Machine-learning estimates, not calculations

R3̄m Ba₂NF(011̄2) on top of Fm3̄m ThO₂(111) | ML-predicted r2SCAN+rVV10 | work of separation per unit area 0.34 J/m2
Pm-3m NdHg(110) on Fm-3m NaH(100) | ML-predicted r2SCAN+rVV10 (remark: this method failed a lab check: work of separation) | work of separation per unit area 0.61 J/m2
Li(110)/WB(112) (α-MoB structure) interface | ML-predicted r2SCAN+rVV10 (remark: this method has passed no lab check, and failed one on pairs that react) | interface separation energy 2.4 J/m2
F-43m NiMnSb(110) on Ama2 Sr2SnS4(100) | ML-predicted r2SCAN+rVV10 (remark: this method failed a lab check: work of separation) | work of separation per unit area 0.98 J/m2